In0.9375Ga0.0625P0.5625Sb0.4375/GaSb on GaSb(001) / ML-HSE06 + spin-orbit coupling (remark: this method failed a lab check) / VBO (In0.9375Ga0.0625P0.5625Sb0.4375 − GaSb): -0.37 eV
interface of Ge0.875Si0.125 with Hg0.3125Mg0.6875S0.9375Te0.0625, (001) orientation, at the in-plane lattice constant of GaAs / ML-HSE06 + spin-orbit coupling (remark: this method failed a lab check) / VBO (Si0.125Ge0.875 − Hg0.3125Mg0.6875S0.9375Te0.0625): 1.71 eV
ZnSe0.8125Te0.1875/Si0.21875Ge0.78125 on Ge(110) / ML-HSE06 + spin-orbit coupling (remark: this method failed a lab check) / VBO (ZnSe0.8125Te0.1875 − Si0.21875Ge0.78125): -1.06 eV
interface of Hg0.0625Mg0.9375Se0.625Te0.375 with AlSb0.9375As0.0625, (001) orientation, at the in-plane lattice constant of InAs / ML-HSE06 + spin-orbit coupling (remark: this method failed a lab check) / VBO (Hg0.0625Mg0.9375Se0.625Te0.375 − AlAs0.0625Sb0.9375): -1.39 eV
interface of In0.5Al0.5As0.9375P0.0625 with AlAs, (001) orientation, at the in-plane lattice constant of Al0.375Ga0.625Sb / ML-HSE06 + spin-orbit coupling (remark: this method failed a lab check) / VBO (In0.5Al0.5As0.9375P0.0625 − AlAs): 0.06 eV
interface of Ga0.375Al0.625N with In0.3125Al0.1875Ga0.5N, (0001) orientation, at the in-plane lattice constant of Al0.375Ga0.625N / ML-HSE06 + spin-orbit coupling (remark: this method failed a lab check) / VBO (Al0.625Ga0.375N − In0.3125Al0.1875Ga0.5N): -0.68 eV
interface of AlN with Zn0.9375Cd0.0625O, (0001) orientation, at the in-plane lattice constant of ZnO / ML-HSE06 + spin-orbit coupling (remark: this method failed a lab check) / VBO (AlN − Cd0.0625Zn0.9375O): -0.47 eV
interface of In0.1875Al0.5Ga0.3125As0.4375Sb0.5625 with MgSe, (001) orientation, at the in-plane lattice constant of InAs / ML-HSE06 + spin-orbit coupling (remark: this method failed a lab check) / VBO (In0.1875Al0.5Ga0.3125As0.4375Sb0.5625 − MgSe): 2.02 eV